Surrogate-model predictions

monoclinic HfO2 [P21/c], As on Hf's site next to interstitial Be by ML-predicted HSE06 hybrid DFT (remark: shallow levels aren't counted) => (3+/+) level relative to the valence band maximum 2.61 eV